Estimated by a model fitted to DFT

| Compound | Theory | Remark | Work of separation per unit area [J m⁻²] |
|---|---|---|---|
| tetragonal RbN₃(001) on top of cubic PbSe(100) | estimated r2SCAN+rVV10 | - | 0.32 |
| face-centered cubic Pt(111) on top of tetragonal Ba₂OTe(001) | estimated r2SCAN+rVV10 | this method failed a lab check: work of separation | 1.33 |
| hexagonal Co(10-10) on top of body-centered cubic W(111) | estimated r2SCAN+rVV10 | - | 5.94 |
| hexagonal La(0001) on top of rhombohedral Ga₂O₃(0001) | estimated r2SCAN+rVV10 | this method failed a lab check: work of separation | 2.47 |
| hexagonal Mo₂GaC(10-12) on top of orthorhombic YSi(111) | estimated r2SCAN+rVV10 | - | 2.47 |
| cubic ScNiSb(100) on top of tetragonal AgGaSe₂(101) | estimated r2SCAN+rVV10 | - | 1.25 |
| P6/mmm MgB2(10-11) on Pm-3m ScPd3(100) | estimated r2SCAN+rVV10 | - | 3.29 |
| tetragonal ZrAl₃(001) on top of orthorhombic Ti₃B₄(001) | estimated r2SCAN+rVV10 | - | 2.74 |
| 1T-PtTe₂(0001) on top of α-BaCu₂Se₂(101) | estimated r2SCAN+rVV10 | this method failed a lab check: work of separation | 0.45 |
| trigonal Sb₂Te(0001) on top of tetragonal WSi₂(001) | estimated r2SCAN+rVV10 | - | 1 |
| A15 Nb₃Au(110) on top of orthorhombic PtGe₂(010) | estimated r2SCAN+rVV10 | - | 3.44 |
| cubic SrS(100) on top of tetragonal CdZnTe₂(112) [zincblende (110)] | estimated r2SCAN+rVV10 | - | 0.3 |